ML estimates for possibly hypothetical materials (not calculations):

B2CoGe2 (211) surface (Immm) by ML-RPBE → adsorption energy of N by RPBE 0.08 eV
MgFeGaO4 (Imma), (015) surface by an ML model of the study of adsorption in HSE06+D4 (starting from r²SCAN+rVV10's structures) → adsorption energy of S by HSE06+D4 -0.04 eV
rutile palladium dioxide (110) surface by ML-RPBE → adsorption energy of S by RPBE 0.00 eV
Ge3Y (111) surface (Pm-3m) by ML-RPBE → adsorption energy of C by RPBE 3.66 eV
BiFeSb (110) surface (P213) by ML-RPBE → adsorption energy of CO by RPBE -1.08 eV
CsO5Sc3 (100) surface (Pm-3m) by an ML model of the study of adsorption in HSE06 (starting from r²SCAN's structures) → adsorption energy of S by HSE06 0.02 eV
Ga8Lu3Pt3 (001) surface (Immm) by an ML model of the study of adsorption in HSE06 (starting from r²SCAN's structures) → adsorption energy of OH by HSE06 -1.38 eV
NdMg5Pt (Cmcm), (111) surface by ML-RPBE → adsorption energy of O by RPBE -2.18 eV
Ag3Co16Ta12Tl (100) surface (Pnma) by ML-RPBE → adsorption energy of H by RPBE -0.59 eV
Au2Ga13 (P-1), (012) surface by an ML model of the study of adsorption in HSE06 (starting from r²SCAN's structures) → adsorption energy of Cl by HSE06 -0.80 eV
NbTi2 (10-11) surface (P6/mmm) by ML-RPBE → adsorption energy of H by RPBE -0.94 eV
AlSiTa (210) surface (Pnma) by an ML model of the study of adsorption in HSE06 (starting from r²SCAN's structures) → adsorption energy of S by HSE06 -1.97 eV
WNi3Zn2 (P4/mmm), (101) surface by ML-RPBE → adsorption energy of CO by RPBE -1.68 eV
Mg3MoPt3 (0001) surface (P63/m) by ML-RPBE → adsorption energy of H by RPBE -0.51 eV
KS12TaW3 (101) surface (C2/c) by an ML model of the study of adsorption in HSE06+D4 (starting from r²SCAN's structures) → adsorption energy of O by HSE06+D4 1.38 eV
Ca3PbO4 (Pm-3m), (110) surface by ML-RPBE → adsorption energy of H by RPBE 0.37 eV